Surrogate-model predictions

Compound  Method  Remark  Work of separation W_sep [J/m2]
WB(001) [I4₁/amd] covered by Bi₂Ir₂O₇(100) [Fd-3m]  ML-estimated r²SCAN+rVV10  -  2.3
Pm-3m ThRh3(110) on Pm-3m PaIr3(110)  ML-estimated r²SCAN+rVV10  -  5.9
RbSmS₂(10-14) [R-3m] covered by Mg(0001) [P6₃/mmc]  ML-estimated r²SCAN+rVV10  this method failed a lab check: work of separation  0.6
Re(0001)/KMgF₃(110) (cubic perovskite structure) interface  ML-estimated r²SCAN+rVV10  this method failed a lab check: a work of adhesion's change between two substrates  0.6
Ba₃P₄(100) [Fdd2] covered by SrMg₂N₂(0001) [P-3m1]  ML-estimated r²SCAN+rVV10  -  0.9
P4/mmm NbIr(101) on C2/m NbSb2(10-1)  ML-estimated r²SCAN+rVV10  -  2.6
Hf(0001)/Si₃N₄(0001) (β-silicon nitride structure) interface  ML-estimated r²SCAN+rVV10  this method failed its lab check  3.6
SrS(100) [Fm-3m] covered by HgPo(100) [Fm-3m]  ML-estimated r²SCAN+rVV10  this method failed a lab check: work of separation  0.7
Fd-3m Si(100) on F-43m GaAs(100)  ML-estimated r²SCAN+rVV10  -  1.8
La(001)/BeO(11−20) (wurtzite structure) interface  ML-estimated r²SCAN+rVV10  this method failed a lab check: a work of adhesion's change between two substrates  0.9
Fm-3m Rh(100) on Fd-3m YRh2(110)  ML-estimated r²SCAN+rVV10  -  4.1
P-3m1 SiTe2(10-10) on Pm-3m CuAu3(110)  ML-estimated r²SCAN+rVV10  -  1.2
CaSO₄(001) [Cmcm] covered by V₂O₅(001) [P2₁/m]  ML-estimated r²SCAN+rVV10  -  0.2
Pm-3m Sc3InN(100) on I-43d Cu15Si4(100)  ML-estimated r²SCAN+rVV10  -  2.8
ZnF₂(101) [P4₂/mnm] covered by CsCuO(110) [Cmcm]  ML-estimated r²SCAN+rVV10  -  0.5
BaNiF₆(11-20) [R-3m] covered by MgB₂(10-10) [P6/mmm]  ML-estimated r²SCAN+rVV10  this method failed a lab check: work of separation  4.4
HfTe₂(0001) [P-3m1] covered by Pt₃Te₄(0001) [R-3m]  ML-estimated r²SCAN+rVV10  -  0.4
P-3m1 NiTe2(0001) on Fm-3m Pt(100)  ML-estimated r²SCAN+rVV10  -  2.5
Pm-3m Ba3SnO(100) on Pm-3m ScPd3(100)  ML-estimated r²SCAN+rVV10  -  2.3
Al(110) [Fm-3m] covered by Nb₂Se(001) [C2/m]  ML-estimated r²SCAN+rVV10  -  1.1
F-43m AlAs(100) on P42/nmc Zn3P2(001)  ML-estimated r²SCAN+rVV10  -  1.4
Mo(110) on MgSiN2(100) (β-NaFeO2 structure)  ML-estimated r²SCAN+rVV10  this method failed its lab check  2.5
CaSnO₃(010) [Pnma] covered by CuAl(001) [C2/m]  ML-estimated r²SCAN+rVV10  this method failed a lab check: work of separation  2.3
Tm(10-10) [P6₃/mmc] covered by WC(11-20) [P-6m2]  ML-estimated r²SCAN+rVV10  -  4